Zn$_{4}$Sn$_{4}$Te$_{3}$Se$_{3}$S$_{2}$ [P2$_{1}$] by ML-r2SCAN+rVV10 -> shear elastic modulus 18.9 GPa
PrAgSn [P-62m], (21-31) face by ML-RPBE -> RPBE adsorption energy of S -2.26 eV
film of MgO(100) [Fm-3m] on In$_{2}$Si$_{2}$O$_{7}$(110) [C2/m] by ML-r2SCAN+rVV10 with HSE06 band edges -> hole barrier from MgO into In$_{2}$Si$_{2}$O$_{7}$ 1.02 eV
Pb(001)/SiO$_{2}$(110) (rutile type) interface by ML-r2SCAN+rVV10 (remark: this method failed a lab check) -> ideal work of separation (W$_{sep}$) 0.45 J/m2
Sm$_{2}$Mn$_{2}$O$_{7}$ [Fd-3m], (111) face by ML-r2SCAN+U (remark: 4f levels left out) -> ionization potential (IP) 5.66 eV
glassy Sb–Te–Se–S (8 at.% Sb, 5 at.% Te, 21 at.% Se and 66 at.% S) by an ML model of a learned potential -> specific mass 3.10 g/cm³
Ni$_{3}$N(10-11) [P6$_{3}$22] on top of CuBS$_{2}$(101) [I-42d] by ML-r2SCAN+rVV10 with HSE06 band edges (remark: this method failed a lab check) -> Schottky barrier Φ$_{n}$ 1.65 eV
SnAs2O7 [Pa-3], As and Sn on each other's sites, charge: 0 by ML-r2SCAN -> site-exchange energy for two neighboring atoms 1.72 eV
junction between Ba$_{x}$Sr$_{1-x}$ZrO$_{3}$ (x = 0.5) and BiGaO$_{3}$ (substrate: KTa$_{0.75}$Nb$_{0.25}$O$_{3}$(001)) by an ML model of a dielectric-dependent hybrid+SOC (remark: this method failed a lab check) -> hole barrier from Ba$_{0.5}$Sr$_{0.5}$ZrO$_{3}$ into BiGaO$_{3}$ -1.30 eV
DyTaC$_{2}$ [P6$_{3}$/mmc], (10-11) face by ML-r2SCAN -> vacuum work function 2.88 eV
C$_{24}$H$_{20}$Cd$_{3}$N$_{10}$O$_{10}$ [P-1] by ML-r2SCAN+rVV10 -> electron effective mass 12.2 m₀
Re$_{6}$P$_{13}$ [R-3] by ML-r2SCAN -> ω$_{p}$ 1.40 eV
amorphous Ca27Ga73 by ML-r2SCAN+D3 (remark: a learned potential made the glass) -> ΔE$_{f}$ -1.14 eV/atom
SnSb$_{4}$Se$_{7}$ [P2$_{1}$/m] by ML-r2SCAN and r2SCAN+rVV10 -> static dielectric constant 79
C$_{12}$H$_{16}$Ti$_{3}$O$_{2}$ [C2/c] by ML-r2SCAN+rVV10 -> hole effective mass m$_{h}$* 10.4 m₀
film of CaGa$_{4}$O$_{7}$(20-1) [C2/c] on BaZnOS(010) [Cmcm] by ML-r2SCAN+rVV10 with HSE06 band edges -> hole barrier from CaGa$_{4}$O$_{7}$ into BaZnOS -1.28 eV